Crystal & Theory & Remark & Result \\
\hline
amorphous Ge41As23Te36 & ML-HSE06 hybrid DFT & a learned potential made the glass & estimated gap without tail states 1.3 eV \\
non-crystalline strontium-antimony-selenium-sulfur (31 at.% Sr, 5 at.% Sb, 25 at.% Se and 39 at.% S) & ML-HSE06 hybrid DFT & a learned potential made the glass & estimated gap without tail states 2.6 eV \\
non-crystalline gallium-germanium-tellurium (12 at.% Ga, 50 at.% Ge and 38 at.% Te) & ML-r²SCAN+D3 & a learned potential made the glass & estimated gap without tail states 1.1 eV \\
non-crystalline Si-Nb-Sc-O (cation ratio Si:Nb:Sc = 48:33:19) & ML-HSE06 hybrid DFT & a learned potential made the glass & estimated band gap (tail states included) 4.7 eV \\
non-crystalline Sr$_{17.9}$Si$_{16.2}$Al$_{8.5}$O$_{45.9}$N$_{11.5}$ & ML-HSE06 hybrid DFT & a learned potential made the glass & estimated band gap (tail states included) 4.0 eV \\
non-crystalline Si-Al-Ti-O (cation ratio Si:Al:Ti = 68:29:3) & ML-r2SCAN meta-GGA & a learned potential made the glass & estimated band gap (tail states included) 3.6 eV \\
non-crystalline Ta$_{12.6}$Si$_{10.8}$Al$_{9.1}$Y$_{2.5}$O$_{54}$N$_{11.1}$ & ML-HSE06 hybrid DFT & a learned potential made the glass & estimated band gap (tail states included) 4.0 eV \\
non-crystalline germanium-arsenic-tellurium-selenium-sulfur (38 at.% Ge, 7 at.% As, 23 at.% Te, 7 at.% Se and 25 at.% S) & ML-r²SCAN+D3 & a learned potential made the glass & estimated gap without tail states 1.3 eV \\
non-crystalline Si-La-Sc-O (cation ratio Si:La:Sc = 57:23:20) & ML-HSE06 hybrid DFT & a learned potential made the glass & estimated band gap (tail states included) 5.8 eV \\
amorphous La47As34Al19 oxide & ML-r2SCAN meta-GGA & a learned potential made the glass & estimated band gap (tail states included) 4.0 eV \\
amorphous Si80La16Ti4 oxynitride with 33% N & ML-HSE06 hybrid DFT & a learned potential made the glass & estimated band gap (tail states included) 3.7 eV \\
non-crystalline Si$_{21.1}$La$_{18}$O$_{44.5}$N$_{16.5}$ & ML-r2SCAN meta-GGA & a learned potential made the glass & estimated band gap (tail states included) 3.3 eV \\
non-crystalline aluminum-germanium-arsenic-selenium (23 at.% Al, 30 at.% Ge, 13 at.% As and 34 at.% Se) & ML-r²SCAN+D3 & a learned potential made the glass & estimated gap without tail states 1.7 eV \\
amorphous Ge88Al12 oxynitride with 19% N & ML-r2SCAN meta-GGA & a learned potential made the glass & estimated band gap (tail states included) 2.9 eV \\
amorphous Sb28S72 & ML-HSE06 hybrid DFT & a learned potential made the glass & estimated gap without tail states 1.9 eV \\
non-crystalline Y/Ti-doped SiO$_2$ (11 cation % Y and 8 cation % Ti) & ML-HSE06 hybrid DFT & a learned potential made the glass & estimated band gap (tail states included) 5.0 eV \\
non-crystalline Sr-Al-Y-O (cation ratio Sr:Al:Y = 61:27:12) & ML-HSE06 hybrid DFT & a learned potential made the glass & estimated band gap (tail states included) 4.4 eV \\
amorphous Si60Sc36La4 oxide & ML-HSE06 hybrid DFT & a learned potential made the glass & estimated band gap (tail states included) 5.6 eV \\
amorphous Sr42Ta34Si24 oxynitride with 7% N & ML-r2SCAN meta-GGA & a learned potential made the glass & estimated band gap (tail states included) 3.6 eV \\
non-crystalline gallium-germanium-selenium (63 at.% Ga, 26 at.% Ge and 11 at.% Se) & ML-HSE06 hybrid DFT & a learned potential made the glass & estimated gap without tail states 1.8 eV \\
non-crystalline Al-La-Ti-Si-O (cation ratio Al:La:Ti:Si = 48:31:12:9) & ML-r2SCAN meta-GGA & a learned potential made the glass & estimated band gap (tail states included) 3.6 eV \\
non-crystalline Si$_{21.3}$Ti$_{8.9}$Al$_{8.5}$O$_{37.4}$N$_{23.9}$ & ML-HSE06 hybrid DFT & a learned potential made the glass & estimated band gap (tail states included) 3.0 eV \\
non-crystalline Ta-Sr-Si-O (cation ratio Ta:Sr:Si = 56:24:20) & ML-r2SCAN meta-GGA & a learned potential made the glass & estimated band gap (tail states included) 3.9 eV \\
non-crystalline germanium-antimony-tellurium (56 at.% Ge, 13 at.% Sb and 31 at.% Te) & ML-r²SCAN+D3 & a learned potential made the glass & estimated gap without tail states 1.0 eV \\